# Approximate values from a learned model for materials that may not exist (not simulated directly)

Q: What does ML-r2SCAN+rVV10 give for monoclinic Br6Cs2Ru(001) (C2/m, #12) (from the bulk band edges)?
A: The ionization energy is 5.59 eV.

Task: estimate the ML-hybrid DFT (HSE06) result for monoclinic CoGaHfS9Sc2(100) (C2, #5) (from the bulk band edges).
Answer: ionization energy 6.50 eV

Q: What does ML-DFT (r2SCAN) give for orthorhombic GaGeO4Rb(120) (P2_12_12_1, #19) (from the bulk band edges)?
A: The ionization energy is 7.23 eV.

Task: estimate the ML-r2SCAN+rVV10 result for olivine-type Er2S4Zn(112) (from the bulk band edges) (remark: 4f levels left out).
Answer: ionization energy 6.47 eV

Task: estimate the ML-hybrid DFT (HSE06) result for monoclinic F7NbSr(10-1) (P2_1/m, #11) (from the bulk band edges).
Answer: ionization energy 11.09 eV

Q: What does ML-DFT (r2SCAN) give for rhombohedral Ge9Si(11-20) (R3m, #160) (from the bulk band edges)?
A: The ionization energy is 4.76 eV.

Q: What does ML-DFT (r2SCAN) give for monoclinic IrMgO6Zn2(102) (P2_1/c, #14) (from the bulk band edges)?
A: The ionization energy is 6.34 eV.

Q: What does ML-DFT (r2SCAN) give for hexagonal Al2O9Te3(10-11) (P6_3/m, #176) (from the bulk band edges)?
A: The ionization energy is 6.66 eV.

Q: What does ML-hybrid DFT (HSE06) give for monoclinic ClSbTeY2(130) (Cm, #8) (from the bulk band edges)?
A: The ionization energy is 4.65 eV.

Task: estimate the ML-DFT (r2SCAN) result for monoclinic BaLaNbO5(100) (P2_1/c, #14) (from the bulk band edges).
Answer: ionization energy 4.99 eV

Q: What does ML-r2SCAN+rVV10 give for triclinic CaMg8Te12Zn3(101) (P1, #1) (from the bulk band edges)?
A: The ionization energy is 5.83 eV.

Task: estimate the ML-DFT (r2SCAN) result for orthorhombic HgO5Ti2(100) (Cmcm, #63) (from the bulk band edges).
Answer: ionization energy 6.44 eV

Q: What does ML-hybrid DFT (HSE06) give for the (010) surface of SbO2 (Pnna) (from the bulk band edges)?
A: The ionization energy is 6.11 eV.

Q: What does ML-hybrid DFT (HSE06) give for trigonal O11Sc3Ta6(10-12) (P-3m1, #164) (from the bulk band edges)?
A: The ionization energy is 3.61 eV.

Q: What does ML-hybrid DFT (HSE06) give for monoclinic IrNiO11SmTc2(10-1) (P2_1/c, #14) (from the bulk band edges) (remark: 4f levels left out)?
A: The ionization energy is 6.85 eV.

Task: estimate the ML-r2SCAN+rVV10 result for orthorhombic BaGeSe2(010) (Pmc2_1, #26) (from the bulk band edges).
Answer: ionization energy 4.81 eV

Task: estimate the ML-DFT (r2SCAN) result for orthorhombic BCoMgO4(100) (Pnma, #62) (from the bulk band edges).
Answer: ionization energy 5.11 eV

Task: estimate the ML-hybrid DFT (HSE06) result for the (201) surface of Sr4Bi2Se (Pbam) (from the bulk band edges).
Answer: ionization energy 3.14 eV

Q: What does ML-hybrid DFT (HSE06) give for InO4V-III(112) (from the bulk band edges)?
A: The ionization energy is 9.09 eV.

Task: estimate the ML-DFT (r2SCAN) result for orthorhombic O6TeY2(101) (P2_12_12_1, #19) (from the bulk band edges).
Answer: ionization energy 6.84 eV

Q: What does ML-r2SCAN+rVV10 give for cubic Cl6Cs2NaSc(110) (Fm-3m, #225) (from the bulk band edges)?
A: The ionization energy is 7.60 eV.

Q: What does ML-r2SCAN+U give for monoclinic Ni10O27Zn7(20-1) (C2/m, #12) (from the bulk band edges)?
A: The ionization energy is 7.03 eV.

Q: What does ML-hybrid DFT (HSE06) give for orthorhombic O5SiSnZn(101) (Pcca, #54) (from the bulk band edges)?
A: The ionization energy is 8.56 eV.

Q: What does ML-DFT (r2SCAN) give for orthorhombic Pt3S8Ta2(010) (Pbam, #55) (from the bulk band edges)?
A: The ionization energy is 5.78 eV.